Estimates, from a fitted model

For each compound: ML-estimated incompressibility [GPa]; ML-estimated formation enthalpy [eV per atom]; ML-estimated Debye temperature [K]; ML-estimated volume per atom [Å³]; ML-estimated shear modulus [GPa]
Na6Ag2Sb2Te7, 23 -0.61 153 30 9.2
O3N8 (space group P6_3/m), 7.7 0.31 203 13.5 4.40
Mn7B3, 220 -0.31 665 9.4 146
Al3SbTe3, 35 -0.54 217 31 18.8
BaCl0.96I0.04F, 45 -3.6 246 24 20.1
As2Ti, 120 -0.71 442 16.8 79
Cs3Cd2I7, 11 -1.3 96.9 46 5.2
Sr2PrCu3O7, 120 -2.1 420 12.8 66